ML estimates for possibly hypothetical materials (not simulated directly):

With ML-HSE06 hybrid DFT, we obtain for PaNiSr3O6(010) in Pccn (from the bulk band edges) an IP of 2.8 eV.